Estimates from a network trained on simulations

- GaAs0.9375Sb0.0625/Al0.375Ga0.625As0.5P0.5 on Zn0.5625Cd0.4375S(001): ML-HSE06 with spin–orbit coupling (remark: this method failed a lab check) valence band discontinuity ΔEv (positive if higher in GaAs0.9375Sb0.0625) 0.6 eV
- interface of In0.9375Al0.0625As0.375P0.625 with In0.4375Al0.5625As0.875P0.125 on a (001) InP substrate: ML-HSE06 with spin–orbit coupling (remark: this method failed a lab check) valence band discontinuity ΔEv (positive if higher in In0.9375Al0.0625As0.375P0.625) 0.1 eV
- interface of AlxGa1−xAs (x = 0.25) with AlSb on a (110) In0.8125Ga0.1875As substrate: ML-HSE06 with spin–orbit coupling (remark: this method failed a lab check) valence band discontinuity ΔEv (positive if higher in Al0.25Ga0.75As) -0.3 eV
- interface of In0.375Ga0.625P0.5Sb0.5 with AlAs1−xSbx (x = 0.8125) on a (001) GaSb substrate: ML-HSE06 with spin–orbit coupling (remark: this method failed a lab check) valence band discontinuity ΔEv (positive if higher in In0.375Ga0.625P0.5Sb0.5) 0.2 eV
- interface of InxGa1−xSb (x = 0.4375) with AlxGa1−xSb (x = 0.0625) on a (001) GaSb substrate: ML-HSE06 with spin–orbit coupling (remark: this method failed a lab check) valence band discontinuity ΔEv (positive if higher in In0.4375Ga0.5625Sb) 0.2 eV
- In0.5Al0.5P/GaAs0.6875Sb0.3125 on In0.6875Al0.3125P(001): ML-HSE06 with spin–orbit coupling (remark: this method failed a lab check) valence band discontinuity ΔEv (positive if higher in In0.5Al0.5P) -1.1 eV
- interface of Hg0.6875Zn0.1875Cd0.125S0.0625Te0.9375 with Hg0.1875Cd0.8125Se0.1875Te0.8125 on a (001) Hg0.25Cd0.75Te substrate: ML-HSE06 with spin–orbit coupling (remark: this method failed a lab check) valence band discontinuity ΔEv (positive if higher in Hg0.6875Zn0.1875Cd0.125S0.0625Te0.9375) 0.3 eV
- ZnO/Mg0.125Cd0.1875Zn0.6875O on GaN(10−10): ML-HSE06 with spin–orbit coupling (remark: this method failed a lab check) valence band discontinuity ΔEv (positive if higher in ZnO) 0.1 eV